Crystal; Symmetry; Method; Hole mass (along c) [m_e]
Zn2SnGeP4; I-4; ML-r²SCAN; 0.42
lithium superoxide (LiO₂); Pnnm; ML-r²SCAN; 2.85